Estimates from a network trained on simulations (not first-principles results)

Ag$_{2}$GeTe$_{3}$ (#36) was studied in ML-r²SCAN and r²SCAN+rVV10, where its static permittivity equals 15.2.
CaAlNbO$_{5}$ (#160) was studied in ML-DFT-HSE06, where its static permittivity equals 25.8.
Na$_{4}$FeCoS$_{4}$ (#72) was studied in ML-r²SCAN and HSE06, where its static permittivity equals 9.5.
Within ML-r²SCAN+U and PBEsol+U, Rb$_{6}$Sr$_{2}$NpI$_{3}$O$_{18}$ (#187) is found to have a static permittivity of 9.3.
KGeI3 (Pnma) was studied in ML-r²SCAN and r²SCAN+rVV10, where its static permittivity equals 20.7.
Within ML-r²SCAN and r²SCAN+rVV10, ordered MgTe$_{0.8}$S$_{0.2}$ (#156) is found to have a static permittivity of 7.3.
Within ML-DFT-r2SCAN, Ba2AlTaO6 (P21/c) is found to have a static permittivity of 26.0.
zircon GdVO$_{4}$ was studied in ML-DFT-HSE06, where its static permittivity equals 11.5.